Predictions of a model fitted to DFT (not simulated directly):

According to ML-DFT-r2SCAN, the (331) face of Ag1 Ba2 O6 Ta1 [Fm-3m] (from the bulk band edges) has an ionization energy of 5.77 eV.

According to ML-r2SCAN+rVV10, the (011) face of Ag1 As2 F12 [P-1] (from the bulk band edges) has an ionization energy of 10.16 eV.

According to ML-DFT-HSE06, the (011) face of F1 O3 P1 Zn1 [P-1] (from the bulk band edges) has an ionization energy of 9.61 eV.

At the ML-DFT-r2SCAN level, the (120) face of Au3 O9 Tm1 Y2 [Pbcm] (from the bulk band edges) (remark: 4f levels left out) shows an ionization energy of 6.32 eV.

At the ML-DFT-HSE06 level, the (114) surface of Ba3AlHO4 [I4/mcm] (from the bulk band edges) shows an ionization energy of 3.59 eV.

At the ML-r2SCAN+U level, the (101) surface of BaGa2O4 [Cc] (from the bulk band edges) shows an ionization energy of 6.54 eV.

At the ML-r2SCAN+rVV10 level, the (100) face of ordered Hg0.5Zn0.5Se [Pmn2_1] (from the bulk band edges) shows an ionization energy of 5.50 eV.

According to ML-r2SCAN+rVV10, the (010) face of O3 S6 Sb2 Te3 [Pnnm] (from the bulk band edges) has an ionization energy of 5.69 eV.

At the ML-DFT-r2SCAN level, the (001) surface of AgPbF4 [I4/mcm] (from the bulk band edges) shows an ionization energy of 6.66 eV.

At the ML-DFT-r2SCAN level, the (010) face of Cd3 O9 Ru2 Sr1 [C2/c] (from the bulk band edges) shows an ionization energy of 5.22 eV.

According to ML-DFT-HSE06, the (010) face of Ca2 Nb1 O6 Y1 [P2_1/c] (from the bulk band edges) has an ionization energy of 7.36 eV.

According to ML-DFT-HSE06, the (100) face of Ag1 Al1 O4 Si1 [I-4] (from the bulk band edges) has an ionization energy of 8.74 eV.

According to ML-DFT-HSE06, the (102) face of strontium metaphosphate [P2_1/c] (from the bulk band edges) has an ionization energy of 9.35 eV.

At the ML-DFT-HSE06 level, the (101) face of As4 In2 Mg3 [Pnnm] (from the bulk band edges) shows an ionization energy of 4.52 eV.

According to ML-DFT-HSE06, the (100) face of Ba2 Cu4 Se6 U1 [P2_1/c] (from the bulk band edges) has an ionization energy of 4.46 eV.

According to ML-DFT-r2SCAN, the (110) face of orthorhombic Ag2CdGeSe4 (from the bulk band edges) has an ionization energy of 5.34 eV.

According to ML-DFT-HSE06, the (210) surface of NaLiAg2At4 [Pnma] (from the bulk band edges) has an ionization energy of 5.97 eV.

At the ML-DFT-r2SCAN level, the (11-20) face of Be2 Br1 N1 [R-3m] (from the bulk band edges) shows an ionization energy of 6.24 eV.

According to ML-DFT-HSE06, the (111) face of cadmium aluminate [Fd-3m] (from the bulk band edges) has an ionization energy of 4.87 eV.

According to ML-DFT-HSE06, the (110) face of O1 S2 Y2 [P4/nmm] (from the bulk band edges) has an ionization energy of 5.53 eV.

According to ML-DFT-r2SCAN, the (001) face of In1 P2 [P4_32_12] (from the bulk band edges) has an ionization energy of 5.05 eV.

According to ML-DFT-HSE06, the (010) face of N30 Sb1 Ta17 [Amm2] (from the bulk band edges) has an ionization energy of 5.97 eV.

At the ML-r2SCAN+U level, the (11-20) face of C7 O30 W7 [R-3] (from the bulk band edges) shows an ionization energy of 6.96 eV.

According to ML-r2SCAN+rVV10, the (110) face of ordered HgTe0.75S0.25 [P4_12_12] (from the bulk band edges) has an ionization energy of 5.21 eV.

At the ML-DFT-r2SCAN level, the (10-10) face of gallium phosphide [P6_3mc] (from the bulk band edges) shows an ionization energy of 5.36 eV.

According to ML-DFT-r2SCAN, the (10-13) surface of MgAgBi3S6 [P-3m1] (from the bulk band edges) has an ionization energy of 5.10 eV.

According to ML-DFT-HSE06, the (0001) surface of Rb3YbV2O8 [P-3m1] (from the bulk band edges) has an ionization energy of 6.61 eV.

At the ML-DFT-HSE06 level, the (110) face of tin disulfide [I4_1/acd] (from the bulk band edges) shows an ionization energy of 7.02 eV.

According to ML-DFT-r2SCAN, the (11-20) face of C1 Mo1 N3 Si2 [R3m] (from the bulk band edges) has an ionization energy of 5.29 eV.

According to ML-DFT-HSE06, the (100) face of dipotassium oxide [Pnma] (from the bulk band edges) has an ionization energy of 2.34 eV.

At the ML-DFT-r2SCAN level, the (010) face of copper selenite [Pnma] (from the bulk band edges) shows an ionization energy of 6.23 eV.

At the ML-DFT-r2SCAN level, the (10-1) face of Bi3 In1 O16 Ta4 [P2] (from the bulk band edges) shows an ionization energy of 6.71 eV.